Machine-learning estimates, not calculations

According to estimated r2SCAN+rVV10, La4Ti3O12(0001) covered by Ba5Nb4O15(0001) has a work per unit area to separate the interface into two free surfaces of 1.8 J/m^2. According to estimated r2SCAN+rVV10, the Re(0001)/B-ended aluminium diboride-structured HfB2(0001) interface (remark: this method has passed no lab check, and failed one on pairs that react) has a reversible work per unit area to separate the interface into two free surfaces of 5.62 J/m^2. According to estimated r2SCAN+rVV10, TaP(001) covered by Mo3Si(100) has a work per unit area to separate the interface into two free surfaces of 5.62 J/m^2. At the estimated r2SCAN+rVV10 level, TbHg(100) covered by HoTe(100) shows a work per unit area to separate the interface into two free surfaces of 1.66 J/m^2. According to estimated r2SCAN+rVV10, WC(10-10) covered by HfIr3(111) has a work per unit area to separate the interface into two free surfaces of 5.11 J/m^2. According to estimated r2SCAN+rVV10, BiO2(111) covered by TaP(103) (remark: this method failed a lab check: work of separation) has a work per unit area to separate the interface into two free surfaces of 3.12 J/m^2. According to estimated r2SCAN+rVV10, AlSb(110) covered by SrBiO3(010) has a work per unit area to separate the interface into two free surfaces of 2.34 J/m^2. At the estimated r2SCAN+rVV10 level, LiH(100) covered by SnF3(100) shows a work per unit area to separate the interface into two free surfaces of 0.45 J/m^2. At the estimated r2SCAN+rVV10 level, Zr3GeO8(001) covered by TaNi2(001) (remark: this method failed a lab check: work of separation) shows a work per unit area to separate the interface into two free surfaces of 1.7 J/m^2. At the estimated r2SCAN+rVV10 level, TaN(10-10) (P-6m2) covered by WC(10-11) shows a work per unit area to separate the interface into two free surfaces of 3.52 J/m^2. According to estimated r2SCAN+rVV10, ScVO4(101) covered by ZrRh3(110) (remark: this method failed a lab check: work of separation) has a work per unit area to separate the interface into two free surfaces of 2.08 J/m^2. At the estimated r2SCAN+rVV10 level, tetragonal BaTiO3(210) covered by MnPd(110) (remark: this method failed a lab check: work of separation) shows a work per unit area to separate the interface into two free surfaces of 1.58 J/m^2. According to estimated r2SCAN+rVV10, Cu3Sn(100) covered by V3B2(100) has a work per unit area to separate the interface into two free surfaces of 3.15 J/m^2. According to estimated r2SCAN+rVV10, Fm-3m Ag(111) on P6322 Ni3N(0001) has a work per unit area to separate the interface into two free surfaces of 2.97 J/m^2. According to estimated r2SCAN+rVV10, hexagonal MoS2(0001) covered by Ag2MoO4(111) has a work per unit area to separate the interface into two free surfaces of 0.49 J/m^2. At the estimated r2SCAN+rVV10 level, I-4 Cu2ZnSnS4(100) on I41/a CaWO4(001) shows a work per unit area to separate the interface into two free surfaces of 0.44 J/m^2. According to estimated r2SCAN+rVV10, SrTiO3(100) covered by Ni(111) (remark: this method failed a lab check: work of separation) has a work per unit area to separate the interface into two free surfaces of 1.51 J/m^2. According to estimated r2SCAN+rVV10, InTaO4(110) covered by CuAlS2(110) has a work per unit area to separate the interface into two free surfaces of 1.46 J/m^2. At the estimated r2SCAN+rVV10 level, the Cu3Au(111)/orthorhombic perovskite-structured YAlO3(100) interface (remark: this method failed a lab check: a work of adhesion's change between two substrates) shows a reversible work per unit area to separate the interface into two free surfaces of 1.02 J/m^2. At the estimated r2SCAN+rVV10 level, GaAs(111)B covered by MoSi2(110) (remark: this method failed a lab check: work of separation) shows a work per unit area to separate the interface into two free surfaces of 1.65 J/m^2. According to estimated r2SCAN+rVV10, Nb5Se4(100) covered by W5Si3(100) has a work per unit area to separate the interface into two free surfaces of 1.89 J/m^2. According to estimated r2SCAN+rVV10, α-W(110) covered by MoGe2(101) has a work per unit area to separate the interface into two free surfaces of 4.03 J/m^2. According to estimated r2SCAN+rVV10, Os(0001) covered by ZrTe3(001) has a work per unit area to separate the interface into two free surfaces of 1.74 J/m^2. According to estimated r2SCAN+rVV10, TiGe2(111) covered by NiS(11-20) has a work per unit area to separate the interface into two free surfaces of 1.52 J/m^2. According to estimated r2SCAN+rVV10, SmSI(0001) covered by TbHg(111) (remark: this method failed a lab check: work of separation) has a work per unit area to separate the interface into two free surfaces of 0.98 J/m^2. According to estimated r2SCAN+rVV10, Bi2Se3(0001) covered by Ti3Al(0001) (remark: this method failed a lab check: work of separation) has a work per unit area to separate the interface into two free surfaces of 2.18 J/m^2. At the estimated r2SCAN+rVV10 level, Sb2Se3(100) covered by ScN(100) shows a work per unit area to separate the interface into two free surfaces of 0.45 J/m^2. At the estimated r2SCAN+rVV10 level, KErS2(10-11) covered by HoMg(100) (remark: this method failed a lab check: work of separation) shows a work per unit area to separate the interface into two free surfaces of 1.02 J/m^2. At the estimated r2SCAN+rVV10 level, Xe(100) covered by YB4(001) (remark: this method failed a lab check: work of separation) shows a work per unit area to separate the interface into two free surfaces of 0.3 J/m^2. At the estimated r2SCAN+rVV10 level, TaSi2(10-11) covered by Pd(110) shows a work per unit area to separate the interface into two free surfaces of 4.6 J/m^2. According to estimated r2SCAN+rVV10, R3m NiS(11-20) on I4/m CsAgO(110) (remark: this method failed a lab check: work of separation) has a work per unit area to separate the interface into two free surfaces of 0.67 J/m^2. According to estimated r2SCAN+rVV10, MgAg(110) covered by TiSi(001) has a work per unit area to separate the interface into two free surfaces of 1.9 J/m^2.